Estimates for ideal, clean interfaces

Within estimated r²SCAN+rVV10, Ba3SiO5(001) (I4/mcm)/KAlF4(001) (P4/mbm) is found to have a W_sep of 0.99 J m⁻².
Within estimated r²SCAN+rVV10, Pd4Se(001) (P-42_1c)/Co2Si(001) (Pnma) is found to have a W_sep of 4.04 J m⁻².
Fm-3m PbS(111) on Pbca HfO2(001) was studied in estimated r²SCAN+rVV10, where its W_sep equals 0.51 J m⁻².
Within estimated r²SCAN+rVV10, Ru(0001) (P6_3/mmc)/PaIr3(100) (Pm-3m) is found to have a W_sep of 4.93 J m⁻².
TaN(11-20) (P-62m)/RuO2(110) (P4_2/mnm) was studied in estimated r²SCAN+rVV10, where its W_sep equals 1.36 J m⁻².
Within estimated r²SCAN+rVV10, P21/c ZnAs2(100) on Pca21 CoAsS(010) is found to have a W_sep of 0.97 J m⁻².
Within estimated r²SCAN+rVV10, I4/mmm Ba2ZrS4(001) on Fm-3m SrF2(111) is found to have a W_sep of 0.43 J m⁻².
CaTi2O4(021) (Cmcm)/ZrB2(0001) (P6/mmm) was studied in estimated r²SCAN+rVV10, where its W_sep equals 3.91 J m⁻².
Within estimated r²SCAN+rVV10, CaAg(010) (Cmcm)/Ti5Te4(110) (I4/m) is found to have a W_sep of 0.9 J m⁻².
P-3m1 HfTe2(0001) on R-3 CrGeTe3(0001) was studied in estimated r²SCAN+rVV10 (remark: this method failed a lab check: work of separation), where its W_sep equals 0.34 J m⁻².
Within estimated r²SCAN+rVV10, Ca(111) (Fm-3m)/Ti2AlN(10-10) (P6_3/mmc) is found to have a W_sep of 1.31 J m⁻².
Si3N4(10-10) (P6_3/m)/PrBr3(10-10) (P6_3/m) was studied in estimated r²SCAN+rVV10, where its W_sep equals 0.49 J m⁻².
Within estimated r²SCAN+rVV10, Ir3Ge7(110) (Im-3m)/TmAu(110) (Pm-3m) is found to have a W_sep of 2.72 J m⁻².
Within estimated r²SCAN+rVV10, Fe3Si(111) (Fm-3m)/ZnSiO3(110) (C2/c) (remark: this method failed a lab check: work of separation) is found to have a W_sep of 1.7 J m⁻².
Pt(111) on top of B-ended HfB2(0001) (aluminium diboride type) was studied in estimated r²SCAN+rVV10 (remark: this method has passed no lab check, and failed one on pairs that react), where its W_sep equals 4.52 J m⁻².
Within estimated r²SCAN+rVV10, TbHg(100) (Pm-3m)/Ru(0001) (P6_3/mmc) is found to have a W_sep of 3.82 J m⁻².